{"formula": "glassy Ba0.7Si0.3OxNy (N/(N+O) = 0.15)", "xc": "ML-r2SCAN+rVV10", "remark": "a learned potential made the glass", "mass density [g/cm³]": 5.01}
{"formula": "glassy Zr0.89Bi0.11O1.945", "xc": "ML-DFT-r2SCAN", "remark": "a learned potential made the glass", "static relative permittivity": 24.9}
{"formula": "AsKZn", "sg": "P63/mmc", "xc": "ML-r2SCAN+rVV10 and HSE06", "total (electronic + ionic) dielectric constant": 11.2}
{"formula": "Sb6TaTi", "sg": "P-6", "xc": "ML-DFT-r2SCAN", "incompressibility [GPa]": 75}